Machine-learning estimates, not calculations

crystal	symmetry	system	theory	result
beta-Si3N4	P63/m	Ge on Si's site next to Sb on Si's site	ML-HSE06	complex binding energy for (Ge_Si–Sb_Si)^-1 from Ge_Si^0 + Sb_Si^-1 (energy released on pairing) 0.09 eV
AlN	-	Zn_Al-Zr_Al associate	ML-estimated HSE06	complex binding energy for neutral pair from neutral constituents (energy released on pairing) 4.36 eV
4H-SiC	P6_3mc, No. 186	Ge_Si-O_Si associate	ML-predicted HSE06	complex binding energy for neutral pair from neutral constituents (energy released on pairing) 0.24 eV
α-Al2O3	R-3c, No. 167	La_Al-Si_O associate	surrogate HSE06	complex binding energy for (La_Al–Si_O)^-2 from La_Al^0 + Si_O^-2 (energy released on pairing) 0.62 eV
o-HfO2	Pca2_1, No. 29	Re_Hf-S_O associate	ML-HSE06	complex binding energy for (Re_Hf–S_O)^-1 from Re_Hf^-1 + S_O^0 (energy released on pairing) 0.98 eV
monoclinic ZrO2	-	Cl_i-Mn_i associate	ML-estimated HSE06	complex binding energy for (Cl_i–Mn_i)^-2 from Cl_i^-1 + Mn_i^-1 (energy released on pairing) 0.29 eV
GaN	-	Cu_i-Cu_i associate	estimated HSE06	complex binding energy for (Cu_i–Cu_i)^+2 from Cu_i^+1 + Cu_i^+1 (energy released on pairing) -0.04 eV